Crystal	Space group	System	Theory	Remark	(+/0) donor level above the valence band [eV]
molybdenum diselenide (MoSe2)	P6_3/mmc	Re incorporated on the Mo sublattice (Re(Mo))	ML-r²SCAN+rVV10 with HSE06 band edges	further charges may be stable	1.03
ScInClO2F	P1	Se incorporated on the Cl sublattice (Se(Cl))	ML-HSE	further charges may be stable	1.90